interface between a-Zn<sub>0.7</sub>Sc<sub>0.3</sub>O<sub>1.59</sub>N<sub>0.18</sub> and GaN / ML-r2SCAN with hybrid band edges (remark: a learned potential made the glass; this method failed a lab check) / conduction-band offset ΔE<sub>c</sub> (Zn<sub>0.7</sub>Sc<sub>0.3</sub>O<sub>1.59</sub>N<sub>0.18</sub> relative to GaN) 0.70 eV
interface between a-Ca<sub>2</sub>Nb<sub>2</sub>O<sub>7</sub> and SiGe / ML-r2SCAN with hybrid band edges (remark: a learned potential made the glass; this method failed a lab check) / conduction-band offset ΔE<sub>c</sub> (Ca<sub>2</sub>Nb<sub>2</sub>O<sub>7</sub> relative to SiGe) 1.25 eV
interface between a-Nb<sub>0.9</sub>Ga<sub>0.1</sub>O<sub>1.75</sub>N<sub>0.44</sub> and single-layer WSe<sub>2</sub> / ML-r2SCAN with hybrid band edges (remark: a learned potential made the glass; this method failed a lab check) / conduction-band offset ΔE<sub>c</sub> (Nb<sub>0.9</sub>Ga<sub>0.1</sub>O<sub>1.75</sub>N<sub>0.44</sub> relative to WSe<sub>2</sub>) -0.59 eV
interface between a-Sn<sub>0.8</sub>Sr<sub>0.2</sub>O<sub>1.54</sub>N<sub>0.17</sub> and 4H-SiC / ML-r2SCAN with hybrid band edges (remark: a learned potential made the glass; this method failed a lab check) / conduction-band offset ΔE<sub>c</sub> (Sn<sub>0.8</sub>Sr<sub>0.2</sub>O<sub>1.54</sub>N<sub>0.17</sub> relative to 4H-SiC) -1.71 eV